{"formula": "Nb5Co3Ge6Sb6", "sg": "#67", "xc": "ML-DFT-r2SCAN", "incompressibility [GPa]": 136}